PdMoO4 (Cmme, orthorhombic) by ML-r2SCAN+U and HSE06 → ε(0) 6.08